| Crystal | Symmetry | Case | Theory | Remark | Result |
|---|---|---|---|---|---|
| Cr$_{6}$W$_{3}$Mo | No. 11 | - | ML-DFT-r2SCAN | - | bulk modulus K 211 GPa |
| HfSn | No. 123 | (110) surface plane | ML-DFT-r2SCAN | - | E$_{surf}$ 0.91 J m-2 |
| Lu$_{2}$Zr$_{4}$O$_{11}$ | No. 8 | - | ML-r2SCAN, quasi-harmonic to first order | - | r²SCAN orientation-averaged coefficient of linear thermal expansion at room temperature 7.4 ppm/K |
| HfTi$_{2}$O | No. 15 | - | ML-DFT-r2SCAN | - | bulk modulus K 163 GPa |
| Ag$_{2}$MgSnS$_{4}$ | No. 82 | point defect Mg$_\text{Sn}$ | ML-DFT-HSE06 | further charges may be stable | E(+/0) - E$_{VBM}$ 0.23 eV |
| ZnBeS$_{2}$ | No. 15 | - | ML-DFT-r2SCAN | - | ε(0) 8.5 |
| CuNiPdPt | No. 99 | - | ML-DFT-r2SCAN | - | heat of formation -0.09 eV atom⁻¹ |
| Bi(0001) on Sc2O3(110) (bixbyite structure) | - | - | ML-r2SCAN+rVV10 with HSE06 band edges | - | n-SBH 2.93 eV |
| Cd$_{2}$Ti$_{3}$O$_{8}$ | No. 186 | (10$\bar{1}$0) surface plane | an ML model of the study of adsorption in HSE06 (starting from r2SCAN's structures) | - | HSE06 ΔE$_{ads}$(H) -0.45 eV |
| AlAs$_{0.75}$Sb$_{0.25}$/In$_{0.125}$Al$_{0.125}$Ga$_{0.75}$As$_{0.9375}$Sb$_{0.0625}$ heterojunction, (001) orientation, at the in-plane lattice constant of In$_{0.125}$Ga$_{0.875}$As | - | - | ML-HSE06 + SOC | this method failed a lab check | barrier height for holes going from AlAs$_{0.75}$Sb$_{0.25}$ to In$_{0.125}$Al$_{0.125}$Ga$_{0.75}$As$_{0.9375}$Sb$_{0.0625}$ -0.18 eV |
| Ba$_{6}$Ra$_{3}$Ga$_{5}$ | No. 176 | - | ML-DFT-r2SCAN | - | estimated band gap E$_{g}$ 0.00 eV |
| Hf$_{6}$Mn$_{3}$Si$_{3}$Bi$_{2}$Ru$_{3}$ | No. 6 | - | ML-DFT-PBEsol | - | bulk modulus K 167 GPa |
| Sr2ZrTiO6 | C2/c | - | ML-DFT-r2SCAN | - | ε(0) 66 |
| Au(B) alloy at 650 K | - | - | ML-DFT-r2SCAN | - | grain boundary segregation free energy -0.23 eV |
| BiAlGeO$_{5}$ | No. 55 | (010) surface plane | ML-r2SCAN+rVV10 | - | ionisation energy 5.88 eV |
| PbAu2O5 | C2/c | Pb and Au on each other's sites, charge: 0 | ML-r2SCAN+U | - | total energy change on exchanging the positions of two nearby atoms 1.33 eV |